Within ML-r2SCAN+rVV10, P213 RuSi(110) on I41/amd YSi2(001), fit 2 (remark: this method failed a lab check) is found to have a work of separation (WoS) of 3.03 J m⁻². molybdenum disilicide (110) grown on zinc aluminum selenide (100) was studied in ML-r2SCAN+rVV10 (remark: this method failed a lab check), where its work of separation (WoS) equals 0.71 J m⁻².